Machine-learning estimates, not calculations

When γ′-Cu3Al(100) covered by hexagonal Zr3Al3C5(0001) is calculated with ML-estimated r2SCAN+rVV10, the work of separation is 2.5 J/m².

We ran ML-estimated r2SCAN+rVV10 on γ′-Cu3Al(100) covered by hexagonal Ti3Se4(10-10) and found that its work of separation is 1.4 J/m².

When hexagonal ScB2(11-20) covered by orthorhombic Pt2Ge3(001) is calculated with ML-estimated r2SCAN+rVV10, the work of separation is 3.6 J/m².

When cubic AlAs(100) covered by antiperovskite Ti3AlN(110) is calculated with ML-estimated r2SCAN+rVV10 (remark: this method failed a lab check: work of separation), the work of separation is 3.3 J/m².

We ran ML-estimated r2SCAN+rVV10 on Cu3Au(111) on TiSi2(010) (C54 structure) (remark: this method has passed no lab check, and failed one on pairs that react) and found that its work of separation is 3 J/m².

We ran ML-estimated r2SCAN+rVV10 on tetragonal ZnF2(110) covered by orthorhombic SnS(100) and found that its work of separation is 0.4 J/m².

We ran ML-estimated r2SCAN+rVV10 on tetragonal Bi2O2Te(101) covered by cubic NbC(100) (remark: this method failed a lab check: work of separation) and found that its work of separation is 0.8 J/m².

When Re(0001) deposited on CaTiO3(100) is calculated with ML-estimated r2SCAN+rVV10 (remark: this method failed a lab check: a work of adhesion's change between two substrates), the work of separation is 1.5 J/m².